Machine-learning estimates, not calculations

Within surrogate r²SCAN+rVV10, body-centered tetragonal In (101) on hexagonal Ti (0001) is found to have a work of separation W_sep of 2.73 J/m².
Within surrogate r²SCAN+rVV10, Ce (001)/LaPO4 (010) (monazite type) (remark: this method failed a lab check: a work of adhesion's change between two substrates) is found to have a work of separation W_sep of 0.88 J/m².
Within surrogate r²SCAN+rVV10, trigonal IrGe4 (0001) on cubic GaN (111)B (remark: this method failed a lab check: work of separation) is found to have a work of separation W_sep of 3.11 J/m².
Within surrogate r²SCAN+rVV10, orthorhombic Ti6Ge5 (010) on orthorhombic Pd3B (001) is found to have a work of separation W_sep of 3.25 J/m².
tetragonal TaO2 (100) on rhombohedral CaCO3 (10-11) was studied in surrogate r²SCAN+rVV10 (remark: this method failed a lab check: work of separation), where its work of separation W_sep equals 0.87 J/m².
hexagonal CdS (0001)B on rhombohedral KLaTe2 (0001) was studied in surrogate r²SCAN+rVV10, where its work of separation W_sep equals 0.68 J/m².
Within surrogate r²SCAN+rVV10, spinel ZnCr2O4 (111) on marcasite-type OsSb2 (010) is found to have a work of separation W_sep of 1.19 J/m².
Within surrogate r²SCAN+rVV10, orthorhombic Nb5B6 (010) on 4H SiC (10-10) (remark: this method failed a lab check: work of separation) is found to have a work of separation W_sep of 4.65 J/m².
tetragonal Ta2B (001) on orthorhombic V2B3 (010) was studied in surrogate r²SCAN+rVV10, where its work of separation W_sep equals 6.22 J/m².
Within surrogate r²SCAN+rVV10, fluorite-type PtIn2 (111) on cubic AlP (111)A (remark: this method failed a lab check: work of separation) is found to have a work of separation W_sep of 1.3 J/m².
orthorhombic Ti9Se2 (100) on α-MoB (001) was studied in surrogate r²SCAN+rVV10, where its work of separation W_sep equals 4.54 J/m².
hexagonal NbN (10-10) on tetragonal AlGaAs2 (100) [zincblende (110)] was studied in surrogate r²SCAN+rVV10 (remark: this method failed a lab check: work of separation), where its work of separation W_sep equals 1.05 J/m².